* triclinic Ni(NO3)2 (P-1), H(O): ML-DD-RSH-CAM (remark: further charges may be stable) (+/0) thermodynamic transition level above the valence band edge 2.9 eV
* triclinic SrSc2(SeO3)4 (P-1), N(O): ML-r2SCAN with HSE06 band edges (remark: further charges may be stable) (+/0) thermodynamic transition level above the valence band edge 1.5 eV
* tetragonal CaHfV2O8 (I-4m2), H(i): ML-r2SCAN with HSE06 band edges (remark: further charges may be stable) (+/0) thermodynamic transition level above the valence band edge 3.2 eV
* MoTeSe (Pm), interstitial Se: ML-r2SCAN with HSE06 band edges (remark: further charges may be stable) (+/0) thermodynamic transition level above the valence band edge 0.3 eV
* Ag2BeGeSe4 (I-42m), Be on Ag's site: ML-HSE06 hybrid DFT (remark: further charges may be stable) (+/0) thermodynamic transition level above the valence band edge 0.9 eV
* tetragonal ZrO2 (P42/mnm), Li(i): ML-r2SCAN with HSE06 band edges (remark: further charges may be stable) (+/0) thermodynamic transition level above the valence band edge 4.8 eV
* monoclinic TlSrInO4 (P21/m), Sn(In): ML-r2SCAN with HSE06 band edges (remark: further charges may be stable) (+/0) thermodynamic transition level above the valence band edge 2.2 eV
* trigonal ScGa2Sb3O12 (P3121), Sb(i): ML-DD-RSH-CAM (remark: further charges may be stable) (+/0) thermodynamic transition level above the valence band edge 5.5 eV
* MgHgSe2 (P-4m2), Al on Mg's site: ML-HSE06 hybrid DFT (remark: further charges may be stable) (+/0) thermodynamic transition level above the valence band edge 1.5 eV
* cubic ordered In0.875Al0.125Sb (F-43m), Si(Al): ML-r2SCAN+rVV10 with HSE06 band edges (remark: further charges may be stable) (+/0) thermodynamic transition level above the valence band edge 0.6 eV
* orthorhombic Ba2GaAlTe5 (Cmc21), V(Te): ML-r2SCAN+rVV10 with HSE06 band edges (remark: further charges may be stable) (+/0) thermodynamic transition level above the valence band edge 1.0 eV
* orthorhombic RbOH·H2O (Cmc21), Sr(Rb): ML-HSE06 hybrid DFT (remark: further charges may be stable) (+/0) thermodynamic transition level above the valence band edge 6.2 eV
* BiYS3 (P21/m), Bi on S's site: ML-HSE06 hybrid DFT (remark: further charges may be stable) (+/0) thermodynamic transition level above the valence band edge 1.0 eV
* Cs6CdSe4 (P63mc), Sb on Cd's site: ML-HSE06 hybrid DFT (remark: further charges may be stable) (+/0) thermodynamic transition level above the valence band edge 1.6 eV
* tetragonal ordered In0.5Ga0.5As (P-4m2), Si(Ga): ML-r2SCAN+rVV10 with HSE06 band edges (remark: further charges may be stable) (+/0) thermodynamic transition level above the valence band edge 0.7 eV
* orthorhombic ScTaO4 (Pnc2), W(Ta): ML-r2SCAN with HSE06 band edges (remark: further charges may be stable) (+/0) thermodynamic transition level above the valence band edge 3.7 eV
* orthorhombic LaGaO3 (Cmcm), V(O): ML-HSE06 hybrid DFT (remark: further charges may be stable) (+/0) thermodynamic transition level above the valence band edge 2.8 eV
* orthorhombic CaGa2O4 (Pna21), La(Ca): ML-r2SCAN with HSE06 band edges (remark: further charges may be stable) (+/0) thermodynamic transition level above the valence band edge 4.8 eV
* monoclinic Ag3SbSe2S2 (C2), H(i): ML-r2SCAN+rVV10 with HSE06 band edges (remark: further charges may be stable) (+/0) thermodynamic transition level above the valence band edge 0.9 eV
* CdBe4Se5 (I-4m2), Al on Be's site: ML-r2SCAN with HSE06 band edges (remark: further charges may be stable) (+/0) thermodynamic transition level above the valence band edge 2.9 eV
* monoclinic KCu4AsS4 (P21), V(S): ML-r2SCAN with HSE06 band edges (remark: further charges may be stable) (+/0) thermodynamic transition level above the valence band edge 0.6 eV
* cubic InN (Fm-3m), N(i): ML-HSE06 hybrid DFT (remark: further charges may be stable) (+/0) thermodynamic transition level above the valence band edge 1.0 eV
* monoclinic ordered Mg0.5Zn0.5Se2 (P21/c), Se(i): ML-r2SCAN+rVV10 with HSE06 band edges (remark: further charges may be stable) (+/0) thermodynamic transition level above the valence band edge 0.3 eV
* tetragonal GeS2 (I-42d), In(Ge): ML-HSE06 hybrid DFT (remark: further charges may be stable) (+/0) thermodynamic transition level above the valence band edge 0.4 eV
* monoclinic Cs3Ra2Ho3MgSi2O13 (Pm), Al(Si): ML-HSE06 hybrid DFT (remark: further charges may be stable; 4f levels left out) (+/0) thermodynamic transition level above the valence band edge 0.4 eV
* orthorhombic TiO2 (Pbca), vanadium dopant on a titanium site: ML-r2SCAN with HSE06 band edges (remark: further charges may be stable) (+/0) thermodynamic transition level above the valence band edge 2.4 eV
* monoclinic ordered In0.125Al0.875N (Cm), Si(Al): ML-HSE06 hybrid DFT (remark: further charges may be stable) (+/0) thermodynamic transition level above the valence band edge 4.5 eV
* rhombohedral SrCN2 (R-3m), O(N): ML-r2SCAN with HSE06 band edges (remark: further charges may be stable) (+/0) thermodynamic transition level above the valence band edge 3.0 eV
* monoclinic BaP3 (C2/m), O(P): ML-HSE06 hybrid DFT (remark: further charges may be stable) (+/0) thermodynamic transition level above the valence band edge 0.4 eV
* InAlP2 (I-42d), P vacancy: ML-DD-RSH-CAM (remark: further charges may be stable) (+/0) thermodynamic transition level above the valence band edge 1.6 eV
* C11H17N5O5 (C2), interstitial H: ML-r2SCAN with HSE06 band edges (remark: further charges may be stable) (+/0) thermodynamic transition level above the valence band edge 2.6 eV
* Sr2InSbO6 (Fm-3m), Tm on Sr's site: ML-HSE06 hybrid DFT (remark: further charges may be stable; 4f levels left out) (+/0) thermodynamic transition level above the valence band edge 3.3 eV